{"formula": "Y8Mg3ZrBeO2", "sg": "P-4", "xc": "ML-DFT (r2SCAN)", "estimated VBM–CBM gap [eV]": 0.00}
{"formula": "Lu2ZrO5", "sg": "#62", "xc": "ML-DFT (r2SCAN)", "estimated VBM–CBM gap [eV]": 3.80}
{"formula": "Ti5Al2Sb", "sg": "#140", "xc": "ML-DFT (r2SCAN)", "estimated VBM–CBM gap [eV]": 0.00}
{"formula": "Y5Pt7Se2", "sg": "#139", "xc": "ML-DFT (r2SCAN)", "estimated VBM–CBM gap [eV]": 0.00}